Estimated by a model fitted to DFT

crystal & space group & case & method & binding energy E$_b$ (positive if bound) for $\mathrm{F_{S}}^{0}$ + $\mathrm{Si_{Mo}}^{2-}$ ⇌ ($\mathrm{F_{S}}$-$\mathrm{Si_{Mo}}$)$^{2-}$ [eV] \\
\hline
2H-MoS$_2$ & P6$_3$/mmc & Si-F pair ($\mathrm{Si_{Mo}}$–$\mathrm{F_{S}}$) & surrogate HSE06 & 0.79 \\